- tetragonal BiOF(001) grown on cubic BaS(100): ML-r2SCAN+rVV10 (remark: this method failed a lab check) W_sep 0.50 J/m2
- α2-Ti₃Al(101̄0) grown on orthorhombic Si₂CN₄(100): ML-r2SCAN+rVV10 (remark: this method failed a lab check) W_sep 2.64 J/m2
- tetragonal TiSb₂(112) grown on tetragonal AlInP₂(100) [zincblende (110)]: ML-r2SCAN+rVV10 (remark: this method failed a lab check) W_sep 1.10 J/m2
- marcasite-type OsSb₂(010) grown on cubic BaSe(100): ML-r2SCAN+rVV10 (remark: this method failed a lab check) W_sep 0.43 J/m2
- hexagonal HfB₂(0001) grown on skutterudite IrSb₃(100): ML-r2SCAN+rVV10 (remark: this method failed a lab check) W_sep 3.09 J/m2
- monoclinic Pd₅B₂(100) grown on hexagonal CdS(0001)A: ML-r2SCAN+rVV10 (remark: this method failed a lab check) W_sep 1.64 J/m2
- Pm-3m LaZn(111) on P63/mmc BN(0001): ML-r2SCAN+rVV10 (remark: this method failed a lab check) W_sep 0.40 J/m2
- β-W(100) grown on cubic V₃Si(100), lattice match 2: ML-r2SCAN+rVV10 (remark: this method failed a lab check) W_sep 5.97 J/m2
- α-Ti₂Se(100) grown on rhombohedral ZnTiO₃(0001): ML-r2SCAN+rVV10 (remark: this method failed a lab check) W_sep 1.99 J/m2
- fluorite CaF₂(110) grown on rhombohedral NaLuS₂(101̄4): ML-r2SCAN+rVV10 (remark: this method failed a lab check) W_sep 0.92 J/m2
- orthorhombic HfSi₂(001) grown on cubic SrMg(100): ML-r2SCAN+rVV10 (remark: this method failed a lab check) W_sep 1.93 J/m2
- cubic CrN(100) grown on hexagonal ZnO(112̄0): ML-r2SCAN+rVV10 (remark: this method failed a lab check) W_sep 2.19 J/m2